Approximate values from a learned model for known or invented materials.

ML-r2SCAN with HSE06 band edges run on InS5TaTl2 (space group Cc, no. 9), Ta on the In site (remark: further charges may be stable) finished: trap level Et − Ev (+/0) = 1.46 eV
ML-r2SCAN with HSE06 band edges run on AuGaZr (space group F-43m, no. 216), Ga self-interstitial (remark: further charges may be stable) finished: trap level Et − Ev (+/0) = 0.77 eV